formula; space group; case; functional; migration barrier [eV]
Na2Nb4O19Se4; P-1; O vacancy (V(O)) diffusion, ion charge: -2, path: the easiest; ML-r2SCAN on a learned potential's paths; 0.87
Li3PS4; P-43n; Li migration by the vacancy mechanism, charge: 1, path: the easiest; ML-r2SCAN on a learned potential's paths; 0.40
Sn3AlInN4; P3m1; N vacancy (V(N)) diffusion, path: the easiest; ML-r2SCAN on a learned potential's paths; 1.57
VRh2Ge; Pmmn; Rh vacancy (Va(Rh)) diffusion, path: the easiest; ML-r2SCAN on a learned potential's paths; 1.51
Ca2Ag2NiO2S2; I4/mmm; Ag migration by the vacancy mechanism, charge: 1, path: the easiest; ML-HSE06 on a learned potential's paths; 0.02
Ge5As2O8; P-3m1; O vacancy (V(O)) diffusion, path: the easiest; ML-r2SCAN+rVV10 on a learned potential's paths; 0.82
SnAu; Fm-3m; Au vacancy (V(Au)) diffusion, path: the easiest; ML-r2SCAN on a learned potential's paths; 0.53
dipotassium peroxide; P63/mmc; K vacancy (V(K)) diffusion, ion charge: 1, path: the easiest; ML-HSE06 on a learned potential's paths; 0.27
carbon dioxide; P42/mnm; O vacancy (V(O)) diffusion, ion charge: -2, path: the easiest; ML-r2SCAN on a learned potential's paths; 0.50
TbYO3; Ibca; O vacancy (V(O)) diffusion, ion charge: -2, path: the easiest; ML-HSE06 on a learned potential's paths; 0.95
Gd3Y13O24; C2; Gd migration by the vacancy mechanism, charge: 1, path: the easiest; ML-r2SCAN on a learned potential's paths; 2.74
NiRh2Se4; Fd-3m; Se migration by the interstitial mechanism, path: the easiest; ML-r2SCAN on a learned potential's paths; 0.37
TiYN; P-3; N vacancy (V(N)) diffusion, path: the easiest; ML-r2SCAN on a learned potential's paths; 2.59
C8H32N4O16P4; P-1; H vacancy (V(H)) diffusion, ion charge: 2, path: the easiest; ML-r2SCAN on a learned potential's paths; 0.52
disodium metasilicate; P212121; Na vacancy (V(Na)) diffusion, ion charge: 1, path: the easiest; ML-r2SCAN on a learned potential's paths; 0.38
CoLiRb2Cl6; Immm; Cl vacancy (V(Cl)) diffusion, ion charge: -1, path: the easiest; ML-r2SCAN+U+rVV10 on a learned potential's paths; 0.62
NaCo3Hf6Si6O30Rb3F; R3m; F vacancy (V(F)) diffusion, ion charge: -1, path: the easiest; ML-HSE06 on a learned potential's paths; 3.79
barium titanium oxide; Pm-3m; Ba interstitial migration, ion charge: 2, path: the easiest; ML-HSE06 on a learned potential's paths; 0.42
In4MgLa5; P4/mmm; La vacancy (V(La)) diffusion, path: the easiest; ML-r2SCAN on a learned potential's paths; 0.68
TiGaO3; Pnma; O migration by the vacancy mechanism, path: the easiest; ML-r2SCAN+U on a learned potential's paths; 0.75
ZnHf5Mg4; P1; Hf interstitial migration, path: the easiest; ML-r2SCAN on a learned potential's paths; 0.46
disodium pentasulfide; Pnma; S vacancy (V(S)) diffusion, ion charge: 2, path: the easiest; ML-HSE06 on a learned potential's paths; 0.65
Sc8Ga3Co4SnSe4; P4bm; Sc migration by the vacancy mechanism, path: the easiest; ML-r2SCAN on a learned potential's paths; 1.21
SrPtSi; P-62m; Sr migration by the vacancy mechanism, path: the easiest; ML-r2SCAN on a learned potential's paths; 0.92